formula; space group; functional; electronic contribution to the polarizability [Å³ per formula unit]
Cs3K2Ni5H15; P-1; ML-HSE; 43.2
Ac2Ti2O7; Cmc21; ML-r²SCAN; 19.9
Ba2Fe2GeO7; P212121; ML-r²SCAN+U and HSE06; 20.8
Ba3SrZn4F16; Cm; ML-r²SCAN; 25.7